The following values are all machine-learning estimates of the named functional's results, rather than calculations or measurements. Some random noise has been added.

For the TiAl(101)/β-YF3-type YF3(010) boundary decorated with S at a coverage of 0.56 ML (remark: this method failed a lab check: a work of adhesion's change between two substrates), estimated r2SCAN+rVV10 gives the work of separation after relaxation as 0.7 J/m2.
Based on estimated r2SCAN, the relaxed film-substrate work of separation for the Bi(0001)/W-ended tungsten carbide-type WC(0001) interface with H at 1.86 monolayer coverage (remark: not checked against measurements) is estimated at 0.4 J/m2.
Based on estimated r2SCAN+rVV10, the relaxed separation work (lower of the values for leaving the impurity on the film or on the substrate) for NiAl(110) deposited over B at 0.64 monolayer coverage on Co2Si-type Ni2Si(210) (remark: this method has passed no lab check, and failed one on pairs that react) is estimated at 3.11 J/m².
Density functional theory with estimated r2SCAN puts the relaxed work of separation (impurity left on the energetically preferred surface) for TiAl(101) in contact with TiSi-ended Mn5Si3-type Ti5Si3(0001) across an interface containing 3.1e14 atoms/cm² of Cl (remark: not checked against measurements) at 0.8 J/m2.
The estimated r2SCAN+rVV10 relaxed work of separation for the Au(111)/ReO3(110) (rhenium trioxide structure) stack with an amount of H equivalent to 0.73 ML between the layers (remark: this method has passed no lab check, and failed one on pairs that react) is about 0.42 J/m2.
The entry for the Cu(001)/Al-ended V2AlC(0001) (211 MAX structure) boundary decorated with a sheet density of 1.3e15 Zr atoms per cm² (remark: not checked against measurements) records the estimated r2SCAN interfacial work of separation as 3.2 J/m2.
For a system consisting of the interface between Re(0001) and wolframite-type MgWO4(-111) containing B impurities at 1.1e15 cm⁻² (remark: this method failed a lab check: a work of adhesion's change between two substrates), the estimated r2SCAN+rVV10 relaxed adhesion energy (work per area to split the interface, minimized over which surface keeps the impurity) is about 1.31 J/m2.
If estimated r2SCAN is used for Cu(111) on B-ended MgB2(10-14) (aluminium diboride structure) with 4.9e14 atoms/cm² of Cr where the two meet (remark: not checked against measurements), the resulting film-substrate work of separation (including relaxation, with the impurity remaining on the surface where it is more stable) is about 2.1 J/m².
